ML estimates for possibly hypothetical materials (not simulated directly):

With an ML model of a dielectric-dependent hybrid + SOC, we obtain for the CaHfO3–CaZrO3 heterointerface, pseudomorphic on SrTiO3(001) (remark: this method failed a lab check) a conduction band offset (CaZrO3 relative to CaHfO3) of -0.54 eV.
Calculations on Rb2TlCuRh2F12 (#14) with ML-DFT (r2SCAN) yield a formation energy per atom of -2.15 eV/atom.
Calculations on V12SbAl3 (#47) with ML-DFT (r2SCAN) yield an estimated band gap of 0.00 eV.
With ML-r²SCAN+U+rVV10, we obtain for PbCdO2 (#164) a rigidity modulus of 17.0 GPa.